Task: estimate the ML-DFT-r2SCAN result for ZrAgPdCu [No. 216].
Answer: 12 component of the elastic stiffness tensor in Voigt notation 138 GPa